Output of a DFT surrogate:

Crystal  Space group  Theory  Single-crystal elastic constant C13 [GPa]
CuZn2SnSe4  I-42m  ML-r²SCAN+rVV10  49
Zr6Si4BOs6C  P-62m  ML-r²SCAN  166
Li5LaInSe8  P2/m  ML-r²SCAN+rVV10  26
Ta4ReAu2  I4/mmm  ML-r²SCAN  174
Ba4Al14Ga9C  R-3m  ML-r²SCAN  32
Sr2In2O2Te3  C2/m  ML-r²SCAN+rVV10  21
La2AlCrSe6  P1  ML-r²SCAN  42
MgMn4O8  R-3m  ML-r²SCAN+U  40
HfAl9ZnCrNiRh2  Pmm2  ML-r²SCAN  73
AlBr2  Pnna  ML-r²SCAN+rVV10  6
Cs4Ba6Na2Ca3Si9O30  P1  ML-r²SCAN  41
HfCo9Zn2  P4/mmm  ML-r²SCAN  154